Surrogate-model predictions

a film of Rh(001) on tetragonal zirconia-type ZrO₂(001) was studied in ML-r2SCAN+rVV10 (remark: this method failed a lab check: a work of adhesion's change between two substrates), where its work of separation equals 1.77 J/m^2.